ML estimates for real and hypothetical materials (not first-principles results):

With ML-r²SCAN with HSE06 band edges, we obtain for F on O's site in Ba4CaO5 (I4/m) (in the growth that favours it most) (remark: further charges may be stable) a formation energy with Fermi level at valence band top (charge +1) of -3.07 eV.
With ML-r²SCAN+rVV10 with HSE06 band edges, we obtain for bromine at the selenium position (Br(Se)) in Cs1 Se3 Sn1 (P-1) (under the most favorable growth conditions for the defect) (remark: further charges may be stable) a formation energy with Fermi level at valence band top (charge +1) of -0.28 eV.
With ML-r²SCAN+rVV10 with HSE06 band edges, we obtain for aluminum at the silicon position (Al(Si)) in As4 Cd2 Si1 Sn1 (I-4) (under the most favorable growth conditions for the defect) (remark: further charges may be stable) a formation energy with Fermi level at valence band top (charge +1) of 1.23 eV.
With ML-r²SCAN with HSE06 band edges, we obtain for Ca on O's site in Ca(BrO3)2 (P-3) (in the growth that favours it most) (remark: further charges may be stable) a formation energy with Fermi level at valence band top (charge +1) of 0.97 eV.